{"compound": "TiCu/InGaAs2(110) stack", "method": "ML-r²SCAN with HSE06 band edges", "remark": "this method failed a lab check", "Schottky barrier height for electrons [eV]": -0.20}
{"compound": "Zr3Si2/β-Ga2O3(100) stack", "method": "ML-r²SCAN with HSE06 band edges", "remark": "this method failed a lab check", "Schottky barrier height for electrons [eV]": 0.13}
{"compound": "Er/ZnTe(110) stack", "method": "ML-r²SCAN with HSE06 band edges", "remark": "this method failed a lab check; 4f levels left out", "Schottky barrier height for electrons [eV]": 0.60}
{"compound": "Ti2Cu3/InP(100) stack", "method": "ML-r²SCAN with HSE06 band edges", "remark": "this method failed a lab check", "Schottky barrier height for electrons [eV]": 0.27}
{"compound": "Nb2Se3/InGaAs2(001) stack", "method": "ML-r²SCAN with HSE06 band edges", "remark": "this method failed a lab check", "Schottky barrier height for electrons [eV]": 0.07}
{"compound": "MgIn on O-terminated diamond(110)", "method": "ML-r²SCAN with HSE06 band edges", "remark": "this method failed a lab check", "Schottky barrier height for electrons [eV]": 3.93}
{"compound": "Cu3Se2 on AlGaN2(0001)", "method": "ML-r²SCAN with HSE06 band edges", "remark": "this method failed a lab check", "Schottky barrier height for electrons [eV]": 1.31}
{"compound": "Pt on diamond(001)", "method": "ML-r²SCAN with HSE06 band edges", "remark": "this method failed a lab check", "Schottky barrier height for electrons [eV]": 4.43}
{"compound": "Cu3Se2 on 4H-SiC(0001)", "method": "ML-r²SCAN with HSE06 band edges", "remark": "this method failed a lab check", "Schottky barrier height for electrons [eV]": 1.06}
{"compound": "Mo8P5/Si(111) stack, with Al segregated at the interface", "method": "ML-r²SCAN with HSE06 band edges", "remark": "this method failed a lab check", "Schottky barrier height for electrons [eV]": 0.52}
{"compound": "AgZn on Ge(111)", "method": "ML-r²SCAN with HSE06 band edges", "remark": "this method failed a lab check", "Schottky barrier height for electrons [eV]": 0.68}
{"compound": "Rh2Sn on 6H-SiC(000-1)", "method": "ML-r²SCAN with HSE06 band edges", "remark": "this method failed a lab check", "Schottky barrier height for electrons [eV]": 0.96}
{"compound": "VSn2/AlN(000-1) stack", "method": "ML-r²SCAN with HSE06 band edges", "remark": "this method failed a lab check", "Schottky barrier height for electrons [eV]": 2.72}
{"compound": "Ti2Ga/AlN(0001) stack", "method": "ML-r²SCAN with HSE06 band edges", "remark": "this method failed a lab check", "Schottky barrier height for electrons [eV]": 2.54}
{"compound": "HfB2/InAlP2(001) stack", "method": "ML-r²SCAN with HSE06 band edges", "remark": "this method failed a lab check", "Schottky barrier height for electrons [eV]": 1.02}
{"compound": "VB on β-Ga2O3(001)", "method": "ML-r²SCAN with HSE06 band edges", "remark": "this method failed a lab check", "Schottky barrier height for electrons [eV]": 0.09}
{"compound": "CaGe2/AlGaN2(000-1) stack", "method": "ML-r²SCAN with HSE06 band edges", "remark": "this method failed a lab check", "Schottky barrier height for electrons [eV]": 2.51}
{"compound": "NiAl on AlP(001)", "method": "ML-r²SCAN with HSE06 band edges", "remark": "this method failed a lab check", "Schottky barrier height for electrons [eV]": 0.68}
{"compound": "CaAu5/α-Ga2O3(0001) stack", "method": "ML-r²SCAN with HSE06 band edges", "remark": "this method failed a lab check", "Schottky barrier height for electrons [eV]": 0.80}
{"compound": "Ti5Ge3 on 6H-SiC(0001)", "method": "ML-r²SCAN with HSE06 band edges", "remark": "this method failed a lab check", "Schottky barrier height for electrons [eV]": 0.71}
{"compound": "LuSi on ZnO(000-1)", "method": "ML-r²SCAN with HSE06 band edges", "remark": "this method failed a lab check", "Schottky barrier height for electrons [eV]": -0.10}
{"compound": "V3Sn/Si(111) stack", "method": "ML-r²SCAN with HSE06 band edges", "remark": "this method failed a lab check", "Schottky barrier height for electrons [eV]": 0.35}
{"compound": "MgRh on Ge(001)", "method": "ML-r²SCAN with HSE06 band edges", "remark": "this method failed a lab check", "Schottky barrier height for electrons [eV]": 0.59}
{"compound": "Ru2B3/AlN(000-1) stack", "method": "ML-r²SCAN with HSE06 band edges", "remark": "this method failed a lab check", "Schottky barrier height for electrons [eV]": 2.10}
{"compound": "Pt7Cu/ZnO(10-10) stack", "method": "ML-r²SCAN with HSE06 band edges", "remark": "this method failed a lab check", "Schottky barrier height for electrons [eV]": 0.55}
{"compound": "HfN/α-Ga2O3(0001) stack", "method": "ML-r²SCAN with HSE06 band edges", "remark": "this method failed a lab check", "Schottky barrier height for electrons [eV]": 0.09}
{"compound": "PdSb on Si(110), with segregated P", "method": "ML-r²SCAN with HSE06 band edges", "remark": "this method failed a lab check", "Schottky barrier height for electrons [eV]": 0.47}
{"compound": "Mo3S4/β-Ga2O3(100) stack", "method": "ML-r²SCAN with HSE06 band edges", "remark": "this method failed a lab check", "Schottky barrier height for electrons [eV]": 0.96}
{"compound": "ZrSi/GaN(10-10) stack", "method": "ML-r²SCAN with HSE06 band edges", "remark": "this method failed a lab check", "Schottky barrier height for electrons [eV]": 0.80}
{"compound": "TaNi2Ga/SiGe(100) stack", "method": "ML-r²SCAN with HSE06 band edges", "remark": "this method failed a lab check", "Schottky barrier height for electrons [eV]": 0.63}
{"compound": "YCu2/SiGe(110) stack", "method": "ML-r²SCAN with HSE06 band edges", "remark": "this method failed a lab check", "Schottky barrier height for electrons [eV]": 0.56}
{"compound": "CoSi2 on ZnO(000-1)", "method": "ML-r²SCAN with HSE06 band edges", "remark": "this method failed a lab check", "Schottky barrier height for electrons [eV]": -0.02}